# Predictions of a model fitted to DFT for real and hypothetical materials (not simulated directly)

Crystal  Space group  Method  Perceptual lightness L*
Na3Ca4Au2O5  P21/m  ML-r²SCAN  51.7